Estimates, from a fitted model

Columns: ML-estimated lattice constant c [Å]; ML-estimated rigidity modulus [GPa]
Se3Bi1.8Sb0.2 (R-3m, #166), 37.9, 20.1
Ni0.9025Cu0.0785Hg0.016Co0.004S (R3m, #160), 8.7, 44.7
P4/mmm Mg2NaAlO4, 8.7, 90
MnOSbY (P4/nmm, #129), 9.8, 34.4
Li7Bi2B15PbO30 (R32, #155), 12.7, 33.1
TbZr2 (P6/mmm, #191), 5.6, 30.0
Cs2SiHgS4 (I-42m, #121), 9.6, 8.5
RbFe(CN)4 (I41/a, #88), 10.1, 12.5
SrLa2In2S7 (P42/mnm, #136), 13.2, 29.1
R-3m Rh4Mn, 7.9, 123
Zr4Ga3 (P6/mmm, #191), 4.89, 73
PbRu0.07Ti0.93Fe0.006O3 (P4mm, #99), 4.09, 45.0
P63/mmc As2Ba3O9Zn, 14.4, 39.4
Mg0.96Cd0.04F2 (R-3m, #166), 7.0, 51
P63/mmc Sc0.98Y0.02C, 7.4, 96
PtFe2 (P63/mmc, #194), 4.39, 59
Co0.97Mg0.03As2O6 (P-31m, #162), 4.70, 77
P63 CsO12P3Se2, 11.5, 21.1
CdCu2SeO12 (P-31m, #162), 9.3, 13.0
Sr6Ni5O15 (R32, #155), 13.6, 53
CeErIn3Co (P63/mmc, #194), 6.5, 37.8
Co2.99Rh0.01Ir (P63/mmc, #194), 5.5, 107
DyCo2.97Ni0.03B2 (P6/mmm, #191), 3.14, 122
NaAgSe (P4/nmm, #129), 6.0, 17.6